Neural-network predictions for materials that may not exist (not simulated directly):

ML-RPBE run on cubic Mn23Sm6 (space group Fm-3m, No. 225), (100) face finished: adsorption energy of H by RPBE = -0.7 eV
ML-DFT (r2SCAN) run on orthorhombic Al2MnTi (space group Cmcm, No. 63), (110) face finished: adsorption energy of H by r2SCAN = -0.5 eV
ML-RPBE run on trigonal SnAc2O (space group P3121, No. 152), (10-10) face finished: adsorption energy of O by RPBE = -2.0 eV
ML-DFT (r2SCAN) run on tetragonal W2TbGe2 (space group I4/mmm, No. 139), (001) face finished: adsorption energy of S by r2SCAN = -2.4 eV
ML-RPBE run on Li2B (space group R3m), (11-20) surface finished: adsorption energy of H by RPBE = -0.5 eV
ML-DFT (r2SCAN) run on orthorhombic Cu8Ge (space group Cmcm, No. 63), (110) face finished: adsorption energy of H by r2SCAN = -0.2 eV
ML-DFT (r2SCAN) run on monoclinic ordered NiSn0.75Si0.25 (space group P21/m, No. 11), (001) face finished: adsorption energy of O by r2SCAN = 1.0 eV
ML-RPBE run on Ni5InZn4 (space group P4/mmm), (110) surface finished: adsorption energy of H by RPBE = -0.5 eV